- Cs2NaO4V (No. 11): ML-HSE06 optical permittivity ε_opt 2.82
- CuF3K (No. 62): ML-HSE06 optical permittivity ε_opt 2.31
- MgO32V3W2Y12 (No. 44): ML-r2SCAN optical permittivity ε_opt 4.50
- As10Ca6P5Pa3 (No. 9): ML-r2SCAN r2SCAN-calculated ε_inf 13.9
- Cu2Se4SnSr (No. 40): ML-r2SCAN r2SCAN-calculated ε_inf 8.7
- Sr2GeO4 (Ama2): ML-HSE06 optical permittivity ε_opt 3.00
- GeNiO3 (No. 12): ML-r2SCAN and r2SCAN+rVV10 optical permittivity ε_opt 4.03
- Co2O8S2Sr (No. 110): ML-r2SCAN+U and HSE06 optical permittivity ε_opt 2.97
- CaGeLi4S8SiSr (No. 1): ML-r2SCAN r2SCAN-calculated ε_inf 4.47
- As3Bi3La2O16Te2 (No. 156): ML-HSE06 optical permittivity ε_opt 4.21
- Ga2Na2SeTe3 (No. 2): ML-r2SCAN optical permittivity ε_opt 6.08
- F7GeTl (No. 4): ML-HSE06 optical permittivity ε_opt 2.50